Calculated results with some random noise added

4H-SiC, Al_Si substitutional defect and substitutional O on the C site side by side by approximate HSE06 => ε(+1/0) − E_V 2.82 eV
HfO2 [Pca21], Sc on the Hf site by approximate HSE06 => (0/-1) level measured from the valence band maximum 1.04 eV
Ga2O3, 0 state of Ar(i), β-phase by approximate HSE06 => migration barrier (along [0 1 0]) 0.8 eV
HfZrO4 [Pc], complex of La on the Zr site and a H_i interstitial, an ordered alloy by approximate HSE06 => binding energy for La_Zr(0) + H_i(+1) → La_Zr–H_i(+1) 0.08 eV
alpha-Al2O3 [R-3c], 1NN complex of one C atom in place of a host Al atom with the Zr_Al substitutional defect by approximate HSE06 (remark: C_Al–Zr_Al(0) has rearranged away from the named sites) => thermodynamic +2/0 level above the valence band 3.94 eV
orthorhombic Si2N2O, nearest-neighbor pair of substitutional carbon on the nitrogen sublattice and aluminum in place of one silicon atom by approximate HSE06 => charge-conserving binding energy for Al_Si(0) + C_N(0) → Al_Si–C_N(0) 0.4 eV
diamond cubic Si [Fd-3m], platinum replacing a silicon atom paired with a Si_i interstitial by approximate HSE06 (remark: Pt_Si–Si_i(0) has rearranged away from the named sites) => association energy for Pt_Si(0) + Si_i(0) → Pt_Si–Si_i(0) 4.02 eV
wurtzite GaN [P63mc], Cd on Ga's site next to P on N's site by approximate HSE06 (remark: Cd_Ga–P_N can rearrange into a lower defect) => position of the 0/-1 level above the VBM 1.5 eV
bixbyite Y2O3, N on O moving with a neighbouring V_O [+1] by approximate HSE06 => migration barrier (in all three dimensions) 1.15 eV
ZnO [P63mc], substitutional Ga on the Zn sublattice diffusing with a Zn vacancy [-1], wurtzite by approximate r2SCAN => kinetic barrier to long-range diffusion (within the (0 0 1) plane) 0.93 eV
B1 MgO, Na on Mg's site next to Na on Mg's site by approximate HSE06 => (-1/-2) level measured from the valence band maximum 1.23 eV
zinc-blende ZnTe, Sn in interstitial configuration [+2] by approximate r2SCAN => long-range migration barrier (in all three dimensions) 1.29 eV
diamond, first-neighbour pair formed by one Si atom in place of a host C atom and N substituting for C by approximate HSE06 => binding energy (positive if they attract) (Fermi level at the conduction band's bottom) 1.68 eV
α-quartz SiO2, interstitial O atom directly beside an interstitial O atom by approximate HSE06 => binding energy of the pair in charge state +1 1.9 eV
monoclinic ZrO2, complex of a vacant Zr site and one Nb atom in place of a host Zr atom at nearest-neighbour separation by approximate HSE06 (remark: the host may rearrange around Nb_Zr–v_Zr(0); the host may rearrange around v_Zr(-1); v_Zr can rearrange into a lower defect) => energy gain upon Nb_Zr(+1) + v_Zr(-1) → Nb_Zr–v_Zr(0) 0.13 eV
germanium, nearest-neighbour configuration of S substituting for Ge and N on the Ge sublattice by approximate HSE06 => fixed-charge binding energy (q = +1) 2.4 eV
w-AlN, Mg atom occupying an Al site paired with a V_Al vacancy by approximate HSE06 (remark: Mg_Al–v_Al can rearrange into a lower defect; v_Al can rearrange into a lower defect) => binding energy for all-neutral constituents 0.67 eV
A-type La2O3, La vacancy immediately neighbouring Hf occupying one La site by approximate HSE06 => position of the +1/0 level above the VBM 0.88 eV
β-Si3N4, interstitial H atom with charge -1 by approximate r2SCAN => diffusion barrier (along [0 0 1]) 0.33 eV
cubic GaAs, nearest-neighbour pair of one Mg atom in place of a host Ga atom and substitutional O on the As site by approximate HSE06 => thermodynamic 0/-1 level above the valence band 0.54 eV
InGaZnO4 [P2/m], Sn interstitial carrying total charge +4, ordered crystalline by approximate r2SCAN (remark: In r2SCAN a form with the displaced host atom further from the guest, or the host further rearranged, lies up to 0.9 eV below the lowest compact form) => hopping barrier for long-range diffusion (along [0 1 0]) 1.66 eV
ZnSe [F-43m], interstitial germanium diffusion, zinc-blende, charge +2 by approximate r2SCAN => migration enthalpy (in all three dimensions) 0.44 eV